Approximate values from a learned model for real and hypothetical materials (not simulated directly).

tetragonal ZrVGe₂ (I4₁22) by ML-r²SCAN -> estimated energy band gap 0.00 eV
Al0.625Ga0.375As0.75Sb0.25/GaAs on Ge(001) by ML-HSE06+SOC (remark: this method failed a lab check) -> band offset VBM(Al₀.₆₂₅Ga₀.₃₇₅As₀.₇₅Sb₀.₂₅) − VBM(GaAs) 0.07 eV
Si₀.₅₃₁₂₅Ge₀.₃₇₅Sn₀.₀₉₃₇₅/Al₀.₃₇₅Ga₀.₆₂₅As₀.₈₇₅P₀.₁₂₅ grown on Ge(001) by ML-HSE06+SOC (remark: this method failed a lab check) -> band offset VBM(Si₀.₅₃₁₂₅Ge₀.₃₇₅Sn₀.₀₉₃₇₅) − VBM(Al₀.₃₇₅Ga₀.₆₂₅As₀.₈₇₅P₀.₁₂₅) 0.48 eV
hexagonal Hf₄N₅ (P6̄2c) by ML-r²SCAN -> estimated energy band gap 0.00 eV
rhombohedral BaSn(LuO₃)₂ (R3̄) by ML-r2SCAN, without spin-orbit coupling, over all directions -> effective mass of electrons 0.46 m_0
a-Ca₀.₆Ga₀.₄O₁.₂/SiGe₃ by ML-r2SCAN with hybrid band edges (remark: a learned potential made the glass; this method failed a lab check) -> conduction band offset (Ca₀.₆Ga₀.₄O₁.₂ minus SiGe₃) 1.42 eV
AlSb/InₓGa₁₋ₓSb (x = 0.5) grown on In₀.₃₁₂₅Ga₀.₆₈₇₅Sb(001) by ML-HSE06+SOC (remark: this method failed a lab check) -> band offset CBM(In₀.₅Ga₀.₅Sb) − CBM(AlSb) -0.67 eV
a-Ge₀.₀₅Sb₀.₀₇S₀.₈₈ by an ML model of a learned potential -> density ρ 2.39 g/cc